a-B0.9Al0.1O1.5/monolayer WS2 | ML-r2SCAN with hybrid band edges (remark: a learned potential made the glass; this method failed a lab check) | electron barrier: 3.17 eV
a-Ta0.8In0.2O2.3/monolayer WS2 | ML-r2SCAN with hybrid band edges (remark: a learned potential made the glass; this method failed a lab check) | electron barrier: 0.69 eV
a-Ti0.8Hf0.2O1.45N0.36/Si3Ge | ML-r2SCAN with hybrid band edges (remark: a learned potential made the glass; this method failed a lab check) | electron barrier: 0.18 eV
a-La0.6Al0.4O1.09N0.27/monolayer WSe2 | ML-r2SCAN with hybrid band edges (remark: a learned potential made the glass; this method failed a lab check) | electron barrier: 2.42 eV
a-Ti0.6Ca0.4O1.6/GaP | ML-r2SCAN with hybrid band edges (remark: a learned potential made the glass; this method failed a lab check) | electron barrier: 0.68 eV
a-HfTiO4/GaN | ML-r2SCAN with hybrid band edges (remark: a learned potential made the glass; this method failed a lab check) | electron barrier: 1.01 eV
a-Zr0.9Y0.1O1.95/monolayer MoTe2 | ML-r2SCAN with hybrid band edges (remark: a learned potential made the glass; this method failed a lab check) | electron barrier: 1.48 eV
a-Ge0.7Zr0.3O2/monolayer MoTe2 | ML-r2SCAN with hybrid band edges (remark: a learned potential made the glass; this method failed a lab check) | electron barrier: 0.59 eV
a-Zn0.6Ge0.4O1.4/4H-SiC | ML-r2SCAN with hybrid band edges (remark: a learned potential made the glass; this method failed a lab check) | electron barrier: -0.93 eV
a-Zn0.7B0.3O1.15/4H-SiC | ML-r2SCAN with hybrid band edges (remark: a learned potential made the glass; this method failed a lab check) | electron barrier: -0.75 eV
a-Pr0.7Be0.3O1.35/monolayer WS2 | ML-r2SCAN with hybrid band edges (remark: a learned potential made the glass; this method failed a lab check; 4f levels left out) | electron barrier: 3.38 eV
a-Hf0.6La0.4O1.54Zr0.17/4H-SiC | ML-r2SCAN with hybrid band edges (remark: a learned potential made the glass; this method failed a lab check) | electron barrier: 0.36 eV
a-B0.9Hf0.1O2.45/monolayer WS2 | ML-r2SCAN with hybrid band edges (remark: a learned potential made the glass; this method failed a lab check) | electron barrier: 2.57 eV
a-Si0.7Ti0.3O2/Ge7Sn | ML-r2SCAN with hybrid band edges (remark: a learned potential made the glass; this method failed a lab check) | electron barrier: 2.82 eV
amorphous W0.6Zr0.4O2 on Ge | ML-r2SCAN with hybrid band edges (remark: a learned potential made the glass; this method failed a lab check) | electron barrier: 1.45 eV
a-Mg0.8Al0.2O1.1/GaN | ML-r2SCAN with hybrid band edges (remark: a learned potential made the glass; this method failed a lab check) | electron barrier: 1.25 eV
amorphous Al0.8Sr0.2O1.4 on monolayer WSe2 | ML-r2SCAN with hybrid band edges (remark: a learned potential made the glass; this method failed a lab check) | electron barrier: 2.11 eV
amorphous Al0.5Si0.5N1.17 on monolayer WSe2 | ML-r2SCAN with hybrid band edges (remark: a learned potential made the glass; this method failed a lab check) | electron barrier: 1.06 eV
amorphous La0.9Lu0.1O0.91N0.39 on Ge | ML-r2SCAN with hybrid band edges (remark: a learned potential made the glass; this method failed a lab check) | electron barrier: 1.46 eV
a-Sn0.7Si0.3O2/4H-SiC | ML-r2SCAN with hybrid band edges (remark: a learned potential made the glass; this method failed a lab check) | electron barrier: -1.26 eV
a-La0.7B0.3O0.6N0.6/4H-SiC | ML-r2SCAN with hybrid band edges (remark: a learned potential made the glass; this method failed a lab check) | electron barrier: -0.17 eV
a-Hf2Sc2O7/4H-SiC | ML-r2SCAN with hybrid band edges (remark: a learned potential made the glass; this method failed a lab check) | electron barrier: 0.73 eV
a-Mg0.8Ga0.2O1.1/Ge | ML-r2SCAN with hybrid band edges (remark: a learned potential made the glass; this method failed a lab check) | electron barrier: 1.83 eV
a-Ti0.7Si0.3O1.22N0.52/InGaAs2 | ML-r2SCAN with hybrid band edges (remark: a learned potential made the glass; this method failed a lab check) | electron barrier: 1.53 eV